Properties predicted by machine learning for possibly hypothetical materials

[ML-r2SCAN+rVV10] bilayer NbS4I (remark: this method failed a lab check): work of separation = 0.250 J m-2
[ML-r2SCAN+rVV10] AgAlP2Te6 bilayer (remark: this method failed a lab check): work of separation = 0.281 J m-2
[ML-r2SCAN+rVV10] VTe2 bilayer (remark: this method failed a lab check): work of separation = 0.361 J m-2
[ML-r2SCAN+rVV10] CoTe bilayer (remark: this method failed a lab check): work of separation = 0.368 J m-2